Properties predicted by machine learning for materials that may not exist (not calculations)

Task: estimate the ML-r2SCAN result for a neutral Zr vacancy in Zr3InN in Cmcm (Zr-rich).
Answer: formation energy 3.23 eV

Q: What does ML-r2SCAN+rVV10 give for Ga1 Ge1 S1 Se1 in P6̄m2?
A: The formation energy is -0.47 eV per atom.

Task: estimate the ML-r2SCAN+rVV10 with HSE06 band edges result for a cubic C(100)/m-LaVO₄(010) junction.
Answer: valence offset (film less substrate) 2.73 eV

Task: estimate the ML model of a learned potential result for non-crystalline Si₃₁As₃₁S₃₈ (at.%).
Answer: density 2.53 g/cm³